GaMg₂AgTe₄ (space group I4̄2m) | ML-r²SCAN+rVV10 | speed of sound (longitudinal) 3.59 km/s
Cu2YNpTe4 (space group P-1) | ML-r²SCAN+rVV10 | magnetic moment 0.000 μ_B/atom
HoBi₃S₆ (space group R3m) | ML-r²SCAN+rVV10 and r²SCAN | piezoelectric stress coefficient e33 maximized over crystal orientation 0.81 C/m2
NbMgP2 (space group Pnma) | ML-r2SCAN | imaginary part of the dielectric function at 633 nm 12.7
Zr₃Lu₆N₁₀ (space group C2/m) | ML-r2SCAN | magnetic moment 0.000 μ_B/atom
CuSbTeS (space group Pnma), temperature: 300 K | ML-r2SCAN | heat-capacity-weighted mean anharmonic linewidth relative to frequency (%) 4.34
SrPdCuSb2 (space group P4/nmm) | ML-r2SCAN | ωp,max 4.42 eV
AgSrAs (space group P6₃/mmc), (101̄4) slab, from the bulk band edges | ML-r2SCAN | conduction band minimum below the vacuum level 2.92 eV
AgErBaS₃ (space group Cmcm), temperature: 300 K | ML-r2SCAN | phonon frequency at which cumulative κ_lat reaches 50% of the total 41.2 1/cm
Sc₂Y₄O₉ (space group Ia3̄), temperature: 300 K | ML-r2SCAN | κph with boundary scattering for 100 nm grains 4.21 W/mK
CdCaRb₂P₂ (space group Ibam) | ML-r²SCAN+rVV10 | DOS effective mass md* of the conduction band 0.237 mₑ
MoCrRu6 (space group P-6m2) | ML-r2SCAN | lowest unscreened intraband plasma energy over electric-field directions 4.47 eV
PdNiNa₄O₆ (space group C2) | ML-r²SCAN+U | atomic volume 10.7 Å³ per atom
Ga₅Rh₂Ca (space group Immm) | ML-r2SCAN | magnetic moment 0.000 μ_B/atom
Th₂La₂C₃ (space group R3̄m) | ML-r2SCAN | magnetic moment 0.002 μ_B/atom
Sr₃AgSbS₆ (space group R3̄c) | ML-HSE06 | refractive index 2.36
Sr3Rh8Ga6 (space group Fmmm) | ML-r2SCAN | bulk resistivity × electron mean free path 22.8 ×10⁻¹⁶ Ω m²
TlGa₂MnO₈ (space group P1̄) | ML-r²SCAN+U | estimated ∂Eg/∂(ln V) -1.40 eV
FeCu₂Ca₂ (space group Immm) | ML-r2SCAN | ωp,max 3.60 eV
CoPt4Cu (space group P4/mmm) | ML-r2SCAN | optical reflectivity R at 633 nm 71.9 %
Sc2Mg3Pd3 (space group R3m) | ML-r2SCAN | solar absorptivity of the opaque material 35.9 %
Tl₂ZrAs₂O₆ (space group R3̄m) | ML-r²SCAN+rVV10 shifted to the HSE06 gap | n(E ⊥ c) at 589 nm 2.28
Zn₂Sc₆Si₆GeO₂₅ (space group P3m1) | ML-r2SCAN | energy separation between the two lowest conduction bands 0.18 eV
hafnium tetraboride (space group P4/mbm) | ML-PBEsol | density of states at the Fermi level 0.180 per eV per atom